| formula | space group | case | theory | result |
|---|---|---|---|---|
| MgSiAsP | Cc | temperature: 300 | ML-r2SCAN | isotopically pure average lattice thermal conductivity at 300 K (r2SCAN, BTE) 18.4 W/m·K |
| GaAl2CrS6 | C2/c | - | ML-r2SCAN | isotopically pure average lattice thermal conductivity at 300 K (r2SCAN, BTE) 3.4 W/m·K |
| Pd2Ru3Pb10F40 | C2/m | - | ML-r2SCAN | isotopically pure average lattice thermal conductivity at 300 K (r2SCAN, BTE) 0.62 W/m·K |
| SrCaZnAsP | Cmc2_1 | 300 K | ML-r2SCAN+rVV10 | κ_lat without phonon-isotope scattering 2.75 W/m·K |
| Nd2TeWBrO8F | P23 | - | ML-r2SCAN | isotopically pure average lattice thermal conductivity at 300 K (r2SCAN, BTE) 0.90 W/m·K |
| Ca4Zr4O11 | Pm | 300 K | ML-r2SCAN | κ_lat without phonon-isotope scattering 3.03 W/m·K |
| SrCa2(PO4)2 | P-3 | - | ML-r2SCAN | isotopically pure average lattice thermal conductivity at 300 K (r2SCAN, BTE) 1.35 W/m·K |
| CuTaO3 | P21/c | - | ML-r2SCAN | isotopically pure average lattice thermal conductivity at 300 K (r2SCAN, BTE) 2.96 W/m·K |
| LiGaGe2N4 | I-42m | temperature: 300 | ML-r2SCAN+rVV10 | isotopically pure average lattice thermal conductivity at 300 K (r2SCAN, BTE) 99 W/m·K |
| CaCoO(AsO4) | I-4 | - | ML-r2SCAN | isotopically pure average lattice thermal conductivity at 300 K (r2SCAN, BTE) 3.19 W/m·K |
| CeCu2Cl6 | R3 | temperature: 300 | ML-r2SCAN+rVV10 | isotopically pure average lattice thermal conductivity at 300 K (r2SCAN, BTE) 0.96 W/m·K |
| Be7Si7As10P4 | P-31c | - | ML-r2SCAN | isotopically pure average lattice thermal conductivity at 300 K (r2SCAN, BTE) 61 W/m·K |
| KLiNpF6 | P-31c | at 300 K | ML-r2SCAN | κ_lat without phonon-isotope scattering 1.48 W/m·K |
| YBr3 | R-3 | - | ML-r2SCAN+rVV10 | isotopically pure average lattice thermal conductivity at 300 K (r2SCAN, BTE) 0.90 W/m·K |
| InTiRuO6 | P312 | 300 K | ML-r2SCAN | κ_lat without phonon-isotope scattering 8.6 W/m·K |
| C2H4N4O | P2_1/c | - | ML-r2SCAN+rVV10 | isotopically pure average lattice thermal conductivity at 300 K (r2SCAN, BTE) 2.61 W/m·K |
| BiSeBr | P3m1 | - | ML-r2SCAN+D4 | isotopically pure average lattice thermal conductivity at 300 K (r2SCAN, BTE) 2.47 W/m·K |
| CaTe2 | I4/mcm | 300 K | ML-r2SCAN | κ_lat without phonon-isotope scattering 2.00 W/m·K |
| BaSr3ScTi2H19 | P2_1/c | 300 K | ML-r2SCAN | κ_lat without phonon-isotope scattering 3.06 W/m·K |
| HfOS2 | P2_1/m | temperature: 300 | ML-r2SCAN+rVV10 | isotopically pure average lattice thermal conductivity at 300 K (r2SCAN, BTE) 12.6 W/m·K |
| BaMgS2 | R-3m | 300 K | ML-r2SCAN+rVV10 | κ_lat without phonon-isotope scattering 2.37 W/m·K |
| CsDyZnTe3 | Cmcm | - | ML-r2SCAN | isotopically pure average lattice thermal conductivity at 300 K (r2SCAN, BTE) 0.98 W/m·K |
| AsTe2 | C2 | 300 K | ML-r2SCAN+rVV10 | κ_lat without phonon-isotope scattering 0.87 W/m·K |
| K3GeTe3 | C2/m | 300 K | ML-r2SCAN+rVV10 | κ_lat without phonon-isotope scattering 0.48 W/m·K |